Predictions of a model fitted to DFT for known or invented materials:

Calculations on a (010) slab of orthorhombic La$_{3}$Co (space group Pnma) with ML-DFT (r2SCAN) yield an adsorption energy of OH by r2SCAN of -2.5 eV.